Rough figures, taken from calculations and perturbed at random.

The predicted conduction band offset (second layer relative to the first layer) for the ZnS0.1875Se0.8125/MgS heterojunction, (110) orientation, at the in-plane lattice constant of GaAs, using approximate HSE06 + SOC, is about 0.73 eV.
The approximate r²SCAN prediction for the unrelaxed work of adhesion of crystalline HfN on HfO2, interfacial oxygen 4.5 nm⁻² (remark: a learned potential made the glass) is about 5.46 J/m^2.
Approximate r²SCAN predicts the segregation energy at the most favourable site for platinum in copper at 500 K to be -0.4 eV.
For C on O's site next to Cl on O's site in β-Ga2O3 (C2/m), approximate HSE gives the metastable (+3/+2) level's depth below the conduction band minimum as about 1.80 eV.
Method: approximate PBE0; property: (0/-2) level relative to the valence band maximum; structure: the Ti_Zr-V_Zr complex in monoclinic zirconium(IV) oxide (remark: the host may rearrange around Ti_Zr–v_Zr(0); the host may rearrange around Ti_Zr–v_Zr(-2); Ti_Zr–v_Zr can rearrange into a lower defect); value: 2.06 eV.
When the W_Hf-Y_Hf complex in monoclinic hafnium(IV) oxide is treated with approximate PBE0, the (-1/-2) level relative to the valence band maximum is about 5.8 eV.
The entry for an amorphous Ti0.50(Si,Ge)0.50 contact to Si0.5Ge0.5 with Ge replaced by S in the film (site 8 of wide sample 3, neighbors: 4 Ti, 2 Ge) records the approximate r2SCAN (VASP, relaxed, k points: 3) electron barrier height shift as -0.04 eV.
The predicted E_F − E_v at the interface for the YRh–β-Ga2O3 (001) interface (remark: this method failed its lab check), using approximate r2SCAN with HSE06 band edges, is 4.38 eV.
The value we adopt for the approximate r²SCAN energy barrier for migration along [0 0 1] of W migration by the vacancy mechanism in GeO2 (P42/mnm, rutile, on Ge's site, paired with a vacancy of Ge, charge -2) is 4.66 eV.
Going by approximate HSE, the association energy (neutral defects, energy cost of separating the pair) for Cl on Se's site next to P on Se's site in 2H-WSe2 (P63/mmc) should be 1.41 eV.
Approximate r²SCAN | the V_O-H_i complex in ferroelectric orthorhombic hafnium(IV) oxide | association energy (V_O′′ + H_i′ -> (V_O-H_i)′′′, energy cost of separating the pair) | about 0.5 eV
In this work, the metastable (-1/-2) level's depth below the conduction band minimum for the Ga_Sn-K_Sn complex in alpha-tin(II) oxide (P4/nmm, #129) at the approximate HSE level is about -0.1 eV.
Note that the approximate HSE association energy (Fermi level at the conduction band minimum, energy cost of separating the pair) for the La_Zr-Y_Zr complex in monoclinic zirconium(IV) oxide (P21/c, #14) is about -0.11 eV.
The approximate r²SCAN ΔE relative to the closest pair (lowest found, q = 0, d = 3.45 Å) for the As_Ge-N_O complex in rutile germanium(IV) oxide (P42/mnm, #136) is about 0.60 eV.
If you need the three-dimensional migration energy for the Au–vacancy pair moving on the Mo sublattice in bcc molybdenum (Im-3m, #229), approximate r²SCAN gives 1.45 eV.
